Predictions of a model fitted to DFT for real and hypothetical materials (not first-principles results)

InAlRuO6 (P312) | ML-r2SCAN+U (remark: without LO-TO splitting) | ω_max(Γ): 747 cm-1
AgCuF5 (C2, No. 5) | ML-r2SCAN+U+rVV10 (remark: without LO-TO splitting) | ω_max(Γ): 569 cm-1
diphosphorus pentoxide (Fdd2, No. 43) | ML-r²SCAN (remark: without LO-TO splitting) | ω_max(Γ): 1385 cm-1
Ca3MoSe6 (P21/c) | ML-r2SCAN+U (remark: without LO-TO splitting) | ω_max(Γ): 274 cm-1
CsAg3S2 (Fd-3m) | ML-r²SCAN (remark: without LO-TO splitting) | ω_max(Γ): 311 cm-1
BaCrO3 (Pnma) | ML-r2SCANh (remark: without LO-TO splitting) | ω_max(Γ): 780 cm-1
Tc3(PO4)2(OH)2 (P21/c) | ML-r2SCAN+U (remark: without LO-TO splitting) | ω_max(Γ): 3357 cm-1
manganese tungstate (P-1, No. 2) | ML-PBE0 (remark: without LO-TO splitting) | ω_max(Γ): 936 cm-1
LaSr3 (Pm-3m, No. 221) | ML-r²SCAN (remark: without LO-TO splitting) | ω_max(Γ): 122 cm-1
CuMnInSe3 (Cm, No. 8) | ML-r2SCAN+rVV10 (remark: without LO-TO splitting) | ω_max(Γ): 236 cm-1
MgPtF6 (P-31c, No. 163) | ML-r²SCAN (remark: without LO-TO splitting) | ω_max(Γ): 646 cm-1
BaSn3S4 (Pm, No. 6) | ML-r2SCAN+rVV10 (remark: without LO-TO splitting) | ω_max(Γ): 309 cm-1
Nb6V4O25 (Pbam, No. 55) | ML-r²SCAN (remark: without LO-TO splitting) | ω_max(Γ): 1070 cm-1
ordered CaHf0.5Zr0.5O3 (P42/n, No. 86) | ML-r²SCAN (remark: without LO-TO splitting) | ω_max(Γ): 798 cm-1
BaLa3Mo3O13 (P21, No. 4) | ML-r²SCAN (remark: without LO-TO splitting) | ω_max(Γ): 810 cm-1
La3GeN4F (P-3) | ML-r²SCAN (remark: without LO-TO splitting) | ω_max(Γ): 739 cm-1
Na3AgTe2 (Ibam, No. 72) | ML-r²SCAN (remark: without LO-TO splitting) | ω_max(Γ): 186 cm-1
CdTi2O5 (Cmcm) | ML-HSE (remark: without LO-TO splitting) | ω_max(Γ): 850 cm-1
Ca36Zn2Ga7Ag28Pd (P-3m1, No. 164) | ML-r²SCAN (remark: without LO-TO splitting) | ω_max(Γ): 208 cm-1
MgHf3N (Im-3m, No. 229) | ML-r²SCAN (remark: without LO-TO splitting) | ω_max(Γ): 542 cm-1
ScNiAs (F-43m, No. 216) | ML-r²SCAN (remark: without LO-TO splitting) | ω_max(Γ): 260 cm-1
Pb2CdS3 (P21/m, No. 11) | ML-r2SCAN+rVV10 (remark: without LO-TO splitting) | ω_max(Γ): 253 cm-1
CaMnBr2Cl2 (P3m1, No. 156) | ML-r2SCAN+rVV10 (remark: without LO-TO splitting) | ω_max(Γ): 269 cm-1
FeSn3Ge8Te12 (P1, No. 1) | ML-r2SCAN+rVV10 (remark: without LO-TO splitting) | ω_max(Γ): 188 cm-1
Sr2CoTaO6 (Fm-3m) | ML-r²SCAN (remark: without LO-TO splitting) | ω_max(Γ): 880 cm-1
Cr5SiRh6Se2 (R-3c, No. 167) | ML-r²SCAN (remark: without LO-TO splitting) | ω_max(Γ): 359 cm-1
Li4O(O2) (Pnma) | ML-r²SCAN (remark: without LO-TO splitting) | ω_max(Γ): 823 cm-1
V3SnC (P-3, No. 147) | ML-r²SCAN (remark: without LO-TO splitting) | ω_max(Γ): 693 cm-1
AlAsSe2O2 (P222, No. 16) | ML-r2SCAN+rVV10 (remark: without LO-TO splitting) | ω_max(Γ): 845 cm-1
Mg3SiPN5 (P21, No. 4) | ML-r2SCAN+rVV10 (remark: without LO-TO splitting) | ω_max(Γ): 1052 cm-1
MgInRhO4 (P4122, No. 91) | ML-r²SCAN (remark: without LO-TO splitting) | ω_max(Γ): 647 cm-1
Ba3AlSe4Cl (Cmmm, No. 65) | ML-r2SCAN+rVV10 (remark: without LO-TO splitting) | ω_max(Γ): 430 cm-1